Predictions of a model fitted to DFT (not calculations):

We ran ML-r2SCAN with HSE06 band edges on Li on Zn's site in ZnTiO3 in R3c (in the growth that favours it most) (remark: further charges may be stable) and found that its formation energy with Fermi level in mid gap is 0.03 eV.
When a (121)-oriented surface of orthorhombic NdInO₃ in Pnma, no. 62 is calculated with ML-r2SCAN+U (remark: 4f levels left out), the ionization potential is 6.23 eV.
When a (105)-oriented surface of tetragonal Ca₂LaTi₂N₅ in I4/mmm, no. 139 (from the bulk band edges) is calculated with ML-hybrid DFT (HSE06), the ionization potential is 3.58 eV.
When hafnium(0001)/1L-phosphorene is calculated with ML-r2SCAN+rVV10, the unrelaxed work of separation is 5.05 J/m².
When a neutral Ti vacancy in Ti4NiP in P4/mcc (Ti-rich) is calculated with ML-DFT (r2SCAN), the defect formation energy is 2.63 eV.
When orthorhombic Sr₂AlSb₄IrRh in Pnma, no. 62 is calculated with ML-DFT (r2SCAN), the bulk modulus is 74 GPa.
We ran ML-r2SCAN+rVV10 on AgHg2SbTe4 in I-42m (at 300 K) and found that its isotopically pure lattice thermal conductivity is 0.40 W/(m K).
We ran ML-r2SCAN+rVV10 with HSE06 band edges on barium telluride (100)/silicon carbide (110) (F4̄3m), coincidence cell 4 and found that its valence offset (film less substrate) is 0.36 eV.
When tetragonal HfAuMn₂ in I4/mcm, no. 140 is calculated with ML-DFT (r2SCAN), the estimated band gap is 0.00 eV.
We ran ML-DFT (r2SCAN) on cubic CeMgCu₄ in F4̄3m, no. 216 and found that its shear modulus is 41.4 GPa.
When the AgZn/AlGaAs₂(110) interface is calculated with ML-DFT (r2SCAN), the interface energy is 0.82 J/m².
We ran ML-r2SCAN with hybrid band edges on an a-Zr₀.₉Mg₀.₁O₁.₉/gallium nitride gate stack (remark: a learned potential made the glass; this method failed a lab check) and found that its electron barrier is 1.38 eV.
When a (011)-oriented surface of monoclinic Ca(NO₃)₂·H₂O in P2₁/c, no. 14 is calculated with ML-DFT (r2SCAN), the surface energy is 0.22 J/m².
We ran ML-DFT (r2SCAN) on a-SiO₂/(Ge,Na)O_x/a-HfO₂ (Ge:Na = 50:50 in the interlayer) (remark: a learned potential made the glass; this method failed a lab check; the HfO2 is largely crystalline) and found that its threshold shift is -0.867 V.
We ran ML-r2SCAN+rVV10 with HSE06 band edges on Ti incorporated on the Ga sublattice in cubic GaSb in F4̄3m, no. 216 (in the growth regime where the defect forms most readily) (remark: further charges may be stable) and found that its formation energy with Fermi level in mid gap is 1.75 eV.
We ran ML-r2SCAN+rVV10 on amorphous Al67Ni21Zr12 oxide (remark: a learned potential made the glass) and found that its formation energy is -3.06 eV/atom.
We ran ML-r2SCAN+rVV10 on RbAl6O2N5 in P-4m2 and found that its estimated band gap is 3.75 eV.
We ran ML-DFT (r2SCAN) on triclinic Y₄FeCu₃NiAu₃ in P1, no. 1 and found that its shear modulus is 28.9 GPa.
When the Tl_Li–Li_Tl double antisite in orthorhombic LiEr₃Tl₂In₂Rh in Cmmm, no. 65 (charge: 0) is calculated with ML-DFT (r2SCAN), the energy to exchange two nearby atoms is 0.73 eV.
When YReNSeF2 in P63 is calculated with ML-r2SCAN+rVV10, quasi-harmonic to first order, the mean linear thermal expansion at 300 K by r2SCAN is 9.1 10⁻⁶/K.
When triclinic Mg₆Mn₄CrWO₁₈ in P1, no. 1 is calculated with ML-DFT (r2SCAN), the energy of formation is -2.47 eV per atom.
When Pm-3m Pd3Sn(110) on P42/nmc ZrO2(001) is calculated with ML-r2SCAN+rVV10 with HSE06 band edges (remark: this method failed a lab check), the electron barrier is 1.48 eV.
We ran ML-r2SCAN+U on Ca4In6Si3Sn3O30 in R3 (at 300 K) and found that its isotopically pure lattice thermal conductivity is 2.00 W/(m K).
When rhombohedral TiV₂MoO₆ in R3, no. 146 is calculated with ML-r2SCAN+U, the mean electron mass is 9.1 electron masses.